{"compound": "As4O9", "space_group": "#167", "system": "(01-12) surface plane", "method": "ML-r2SCAN+rVV10", "surface formation energy [J/m2]": 0.45}
{"compound": "Bi8In3As7S4O28", "space_group": "#2", "system": "(001) surface plane", "method": "ML-r2SCAN+rVV10", "surface formation energy [J/m2]": 0.37}
{"compound": "Tc2ReSi", "space_group": "#123", "system": "(101) surface plane", "method": "ML-r2SCAN", "surface formation energy [J/m2]": 2.59}
{"compound": "Gd17Al6CrO36", "space_group": "P1", "system": "(001) surface", "method": "ML-r2SCAN", "surface formation energy [J/m2]": 1.35}
{"compound": "Zn2Be5O7", "space_group": "C2", "system": "(130) surface", "method": "ML-r2SCAN", "surface formation energy [J/m2]": 1.46}
{"compound": "Zn2AgTlAs2Se6", "space_group": "#23", "system": "(100) surface plane", "method": "ML-r2SCAN", "surface formation energy [J/m2]": 0.29}
{"compound": "HfRu2B", "space_group": "#225", "system": "(110) surface plane", "method": "ML-r2SCAN", "surface formation energy [J/m2]": 2.59}
{"compound": "Zn6In5Pt9", "space_group": "P3m1", "system": "(10-11) surface", "method": "ML-r2SCAN", "surface formation energy [J/m2]": 1.17}